Predictions of a model fitted to DFT for possibly hypothetical materials (not calculations).

We ran ML-r2SCAN+rVV10 on the Fm-3m Cs<sub>2</sub>ZrCl<sub>6</sub>(110)/F-43m ZnTe(100) interface (remark: this method failed a lab check) and found that its interfacial work of separation is 0.18 J/m². When the I4/mmm In(110)/R-3m CuInO<sub>2</sub>(01-12) interface is calculated with ML-r2SCAN+rVV10 (remark: this method failed a lab check), the interfacial work of separation is 0.90 J/m². We ran ML-r2SCAN+rVV10 on Pm-3m LuMg(100) on Cmcm Sr2Ta2O7(010) (remark: this method failed a lab check) and found that its interfacial work of separation is 2.07 J/m². We ran ML-r2SCAN+rVV10 on the I4mm Pb<sub>2</sub>ZrTiO<sub>6</sub>(100) [perovskite (110)]/Pnma MoO<sub>3</sub>(100) interface (remark: this method failed a lab check) and found that its interfacial work of separation is 0.45 J/m². We ran ML-r2SCAN+rVV10 on the P4/mmm BaNb<sub>7</sub>O<sub>9</sub>(001)/P4<sub>2</sub>/mnm IrO<sub>2</sub>(100) interface (remark: this method failed a lab check) and found that its interfacial work of separation is 2.50 J/m². When the I4/mmm Ba<sub>2</sub>ZrO<sub>4</sub>(001)/Cmc2<sub>1</sub> Sr<sub>2</sub>Nb<sub>2</sub>O<sub>7</sub>(010) interface is calculated with ML-r2SCAN+rVV10 (remark: this method failed a lab check), the interfacial work of separation is 0.74 J/m². We ran ML-r2SCAN+rVV10 on the R-3m RbLuS<sub>2</sub>(0001)/Pnma IrGe(001) interface (remark: this method failed a lab check) and found that its interfacial work of separation is 0.41 J/m². We ran ML-r2SCAN+rVV10 on the P2<sub>1</sub>/m MoTe<sub>2</sub>(001)/Pnnm Pd<sub>2</sub>B(101) interface (remark: this method failed a lab check) and found that its interfacial work of separation is 1.10 J/m². When Pm-3m Ni3Ge(110) on Fm-3m Ir2P(100) is calculated with ML-r2SCAN+rVV10 (remark: this method failed a lab check), the interfacial work of separation is 5.14 J/m². When Fm-3m ErAs(100) on Fd-3m HfW2(100) is calculated with ML-r2SCAN+rVV10 (remark: this method failed a lab check), the interfacial work of separation is 2.70 J/m². We ran ML-r2SCAN+rVV10 on the P-3m1 BaMg<sub>2</sub>As<sub>2</sub>(0001)/Pm-3m VRh<sub>3</sub>(110) interface (remark: this method failed a lab check) and found that its interfacial work of separation is 2.90 J/m². We ran ML-r2SCAN+rVV10 on I41/amd YSi2(103) on Pm-3m MgAu(100), fit 4 (remark: this method failed a lab check) and found that its interfacial work of separation is 1.91 J/m². When the Pm-3m NdHg(100)/P6<sub>3</sub>/mmc BN(0001) interface is calculated with ML-r2SCAN+rVV10 (remark: this method failed a lab check), the interfacial work of separation is 0.49 J/m². We ran ML-r2SCAN+rVV10 on the Pm-3m NiAl(111)/P2<sub>1</sub>/m ZrSe<sub>3</sub>(101) interface (remark: this method failed a lab check) and found that its interfacial work of separation is 1.99 J/m². We ran ML-r2SCAN+rVV10 on F-43m ZnTe(111)A on P63mc CdS(0001)B, fit 2 (remark: this method failed a lab check) and found that its interfacial work of separation is 1.44 J/m². When the C2/c Y<sub>2</sub>GeO<sub>5</sub>(20-1)/Ia-3 Gd<sub>2</sub>O<sub>3</sub>(110) interface is calculated with ML-r2SCAN+rVV10 (remark: this method failed a lab check), the interfacial work of separation is 1.67 J/m².